Surrogate-model predictions

compound; theory; remark; work of separation [J/m²]
Nb (110)/Ag2O (100); surrogate r²SCAN+rVV10; this method failed a lab check: work of separation; 5.07
DyH2 (111)/BaMg2Bi2 (0001); surrogate r²SCAN+rVV10; this method failed a lab check: work of separation; 0.93
P63/m Nb3Se4(11-20) on P4/mbm Hf3Si2(100); surrogate r²SCAN+rVV10; -; 1.95
t-ZrO2 (001)/orthorhombic BiVO4 (010); surrogate r²SCAN+rVV10; -; 2.14
Co2AlSi2 (01-11)/LaRu2 (110); surrogate r²SCAN+rVV10; -; 3.67
GeAsSe (001)/IrF3 (01-12); surrogate r²SCAN+rVV10; -; 0.66
Pd3S (001)/CuGaSe2 (101); surrogate r²SCAN+rVV10; this method failed a lab check: work of separation; 1.35
Ag2BaSnS4 (010)/TlBiS2 (0001); surrogate r²SCAN+rVV10; -; 0.34
4H SiC(11-20) on Pnma GdScO3(110); surrogate r²SCAN+rVV10; -; 2.63
ScPd3 (110)/YScO3 (100); surrogate r²SCAN+rVV10; this method failed a lab check: work of separation; 2.08
Cmce CoGe2(110) on P4/mmm CuAu(110); surrogate r²SCAN+rVV10; -; 2.6
NbP (001)/HfN (100); surrogate r²SCAN+rVV10; -; 5.13
BaHBr (001)/MgTe (10-10); surrogate r²SCAN+rVV10; -; 0.25
AgSbF6 (110)/CdTe (110); surrogate r²SCAN+rVV10; -; 0.58
CuAl (001)/Na (111); surrogate r²SCAN+rVV10; -; 1.43
RbLaS2 (0001)/Ag5SbS4 (110); surrogate r²SCAN+rVV10; -; 0.31
CaCO3 (10-14)/MgCN2 (01-12); surrogate r²SCAN+rVV10; -; 0.93
YB12 (110)/Cr (110); surrogate r²SCAN+rVV10; -; 5.4
Ag (111)/Ta2B (101); surrogate r²SCAN+rVV10; -; 2.73
PtAl (110)/Be (0001); surrogate r²SCAN+rVV10; -; 3.1
Rh (110)/KHgF3 (100); surrogate r²SCAN+rVV10; this method failed a lab check: work of separation; 2.3
TaB (001)/TaRu (110); surrogate r²SCAN+rVV10; -; 5.75
Ru2B3 (10-12)/PrCd (100); surrogate r²SCAN+rVV10; -; 3.57
Nb2AlC (0001)/LaVO4 (010); surrogate r²SCAN+rVV10; this method failed a lab check: work of separation; 2.1